Machine-learning estimates, not calculations

Within ML-HSE06, a complex of Al in place of one Ga atom and a Cu atom at an interstitial site in zinc-blende GaAs [F-43m] (remark: shallow levels aren't counted) is found to have a ε(+1/-1) measured down from the conduction band edge of 0.02 eV. Within estimated HSE06, substitutional yttrium on the silicon sublattice paired with a vacancy on the silicon site in α-quartz SiO2 is found to have a binding energy of the neutral pair of 3.55 eV. Within ML-estimated HSE06, a complex of S on the N sublattice and W occupying one Al site at nearest-neighbour separation in wurtzite AlN [P63mc] is found to have a reaction energy gain for S_N(0) + W_Al(-2) → S_N–W_Al(-2) of 1.96 eV. Interstitial Na as a nearest neighbour of one Lu atom in place of a host Hf atom in monoclinic HfO2 [P21/c] was studied in ML-estimated HSE06 (remark: shallow levels aren't counted), where its -1/-2 ionization level above the VBM equals 5.67 eV. Within ML-predicted HSE06, Sc substituting for Ce and the Be_Ce substitutional defect on neighbouring sites in ceria (CeO2) (remark: shallow levels aren't counted) is found to have an energy of the +2/+1 transition above the valence band top of 0.68 eV. Within estimated HSE06, substitutional Sc on the Al sublattice beside Cl at an O site in α-Al2O3 [R-3c] is found to have a binding energy (positive if they attract) (Cl_O(+1) + Sc_Al(+1) → Cl_O–Sc_Al(+2)) of 0.3 eV. Within surrogate HSE06, zirconium at a silicon site beside a tantalum atom occupying a germanium site in zinc-blende SiGe [F-43m] (an ordered alloy) is found to have a binding energy (attraction positive) for Ta_Ge(+1) + Zr_Si(0) + e⁻ → Ta_Ge–Zr_Si(0) of 0.28 eV. Within surrogate HSE06, Cu in place of one Sn atom next to a V_O vacancy in rutile SnO2 [P42/mnm] is found to have an energy gain upon Cu_Sn(-3) + v_O(+2) → Cu_Sn–v_O(-1) of 3.63 eV. Within ML-HSE06, a Mn_Sc substitution next to N in place of one O atom in bixbyite Sc2O3 is found to have a binding energy (positive if they attract) (between neutral defects) of 0.98 eV. Within surrogate r2SCAN, the -4 state of Mg_C bound to a nearest-neighbour C vacancy in C [Fd-3m] (diamond-cubic) is found to have a diffusion barrier of 7.24 eV. Within estimated HSE06, the Ag_Si-N_C complex in 4H-SiC is found to have a neutral complex dissociation energy of 3.75 eV. A complex of Si substituting for Zr and the Co_i defect at nearest-neighbour separation in monoclinic ZrO2 [P21/c] was studied in ML-HSE06, where its binding energy (attraction positive) for Si_Zr(+1) + Co_i(+3) → Si_Zr–Co_i(+4) equals 0.52 eV.